Estimated by a model fitted to DFT

ML-estimated HSE06 gives the Zr_Al-H_i complex in θ-Al2O3 a binding energy (positive if they attract) (Fermi level at mid-gap) of -0.47 eV. ML-estimated HSE06 predicts that the hafnium vacancy next to vanadium in an interstitial position in ferroelectric orthorhombic hafnium dioxide has a binding energy of the complex (positive if bound) for (V_Hf-vanadium_i)³⁺ from V_Hf⁰ + vanadium_i³⁺ of 2.36 eV. estimated HSE06 predicts that a single Si vacancy adjacent to an extra Co atom between lattice sites in silicon has a binding energy for all-neutral constituents of 2.11 eV. estimated HSE06 predicts that a Mn_Al substitution next to a Sc_Al substitution in wurtzite AlN has a binding energy associated with Mn_Al(-1) + Sc_Al(0) → Mn_Al–Sc_Al(-1) of 0.07 eV. surrogate HSE06 gives S on C's site next to Ti on C's site in 4H-SiC (P63mc) a pair binding energy (S_C(+2) + Ti_C(0) → S_C–Ti_C(+2)) of 0.24 eV.